Machine-learning estimates, not calculations

At the surrogate r2SCAN+rVV10 level, the Tc(0001)/DyH$_{2}$(111) interface shows a work of interfacial separation of 2.8 J/m². According to surrogate r2SCAN+rVV10, the LaCu$_{2}$(10$\bar{1}$0)/CrO$_{2}$(100) interface has a work of interfacial separation of 3.2 J/m². At the surrogate r2SCAN+rVV10 level, the BP(110)/CaSe(100) interface shows a work of interfacial separation of 0.35 J/m². At the surrogate r2SCAN+rVV10 level, the Ni$_{3}$P(101)/V$_{2}$AlC(0001) interface shows a work of interfacial separation of 4.77 J/m². According to surrogate r2SCAN+rVV10, the CoPt(001)/TlBiTe$_{2}$(01$\bar{1}$2) interface (remark: this method failed a lab check: work of separation) has a work of interfacial separation of 2.22 J/m². According to surrogate r2SCAN+rVV10, the CoSn(0001)/NbBO$_{4}$(110) interface (remark: this method failed a lab check: work of separation) has a work of interfacial separation of 1.78 J/m². According to surrogate r2SCAN+rVV10, the SiTe$_{2}$(0001)/SrHg(111) interface has a work of interfacial separation of 1.25 J/m². According to surrogate r2SCAN+rVV10, the Hf(0001)/SrHfO$_{3}$(001) interface (remark: this method failed a lab check: a work of adhesion's change between two substrates) has a work of separation (WoS) of 2.18 J/m². According to surrogate r2SCAN+rVV10, the Ti$_{2}$AlN(0001)/PrMg$_{2}$(111) interface has a work of interfacial separation of 2.71 J/m². At the surrogate r2SCAN+rVV10 level, the V(110)/cubic C(110) interface (remark: this method failed a lab check: work of separation) shows a work of interfacial separation of 7.25 J/m². At the surrogate r2SCAN+rVV10 level, the Ta$_{2}$B(211)/BaSnO$_{3}$(100) interface (remark: this method failed a lab check: work of separation) shows a work of interfacial separation of 3.04 J/m². According to surrogate r2SCAN+rVV10, Im-3m V(100) on P-421m BaS3(100) (remark: this method failed a lab check: work of separation) has a work of interfacial separation of 4.26 J/m². According to surrogate r2SCAN+rVV10, Pnma LaCrO3(100) on Cmc21 Bi2GeO5(100) has a work of interfacial separation of 2.19 J/m². At the surrogate r2SCAN+rVV10 level, the TaGe$_{2}$(0001)/CuS$_{2}$(100) interface shows a work of interfacial separation of 1.68 J/m². According to surrogate r2SCAN+rVV10, the PdAs$_{2}$(110)/Ti$_{5}$Si$_{3}$(10$\bar{1}$0) interface has a work of interfacial separation of 3.23 J/m². According to surrogate r2SCAN+rVV10, the Ta(110)/HfPdSn(100) interface (remark: this method failed a lab check: work of separation) has a work of interfacial separation of 3.08 J/m². At the surrogate r2SCAN+rVV10 level, the HfB$_{2}$(10$\bar{1}$1)/GaSb(111)A interface (remark: this method failed a lab check: work of separation) shows a work of interfacial separation of 1.8 J/m². At the surrogate r2SCAN+rVV10 level, the TaO$_{2}$(100)/LuPO$_{4}$(110) interface (remark: this method failed a lab check: work of separation) shows a work of interfacial separation of 2.09 J/m². At the surrogate r2SCAN+rVV10 level, the HoTl(110)/Ta$_{3}$N$_{5}$(001) interface (remark: this method failed a lab check: work of separation) shows a work of interfacial separation of 2.76 J/m². At the surrogate r2SCAN+rVV10 level, the Hf(10$\bar{1}$0)/VH$_{2}$(110) interface shows a work of interfacial separation of 3.47 J/m². According to surrogate r2SCAN+rVV10, P-3m1 Ti2O(0001) on Im-3m Li(110) has a work of interfacial separation of 2.87 J/m². According to surrogate r2SCAN+rVV10, the ZrTe$_{2}$(0001)/Ta$_{2}$Si(101) interface has a work of interfacial separation of 1.31 J/m². At the surrogate r2SCAN+rVV10 level, the VTc(110)/PbSe(111) interface (remark: this method failed a lab check: work of separation) shows a work of interfacial separation of 1.16 J/m². According to surrogate r2SCAN+rVV10, the TaO$_{2}$(110)/hexagonal BN(0001) interface (remark: this method failed a lab check: work of separation) has a work of interfacial separation of 0.37 J/m². According to surrogate r2SCAN+rVV10, the MgPd(111)/Ta(110) interface has a work of interfacial separation of 3.55 J/m². At the surrogate r2SCAN+rVV10 level, the Nb$_{3}$Au(111)/SrF$_{2}$(111) interface (remark: this method failed a lab check: work of separation) shows a work of interfacial separation of 1.53 J/m². At the surrogate r2SCAN+rVV10 level, the SnSe$_{2}$(0001)/hexagonal ZnS(0001)A interface shows a work of interfacial separation of 0.16 J/m². According to surrogate r2SCAN+rVV10, the Cu$_{2}$SnTe$_{3}$(101)/TiGa$_{3}$(001) interface has a work of interfacial separation of 1.58 J/m². According to surrogate r2SCAN+rVV10, the MoSe$_{2}$(0001)/AlF$_{3}$(10$\bar{1}$1) interface has a work of interfacial separation of 0.19 J/m². At the surrogate r2SCAN+rVV10 level, Fm-3m Co2MnGa(110) on Fm-3m Co(110) shows a work of interfacial separation of 4.55 J/m². At the surrogate r2SCAN+rVV10 level, the La(111)/Nb$_{2}$O$_{5}$(100) interface (remark: this method failed a lab check: a work of adhesion's change between two substrates) shows a work of separation (WoS) of 2.24 J/m². According to surrogate r2SCAN+rVV10, the ZrGe(001)/ScTe(10$\bar{1}$3) interface has a work of interfacial separation of 1.66 J/m².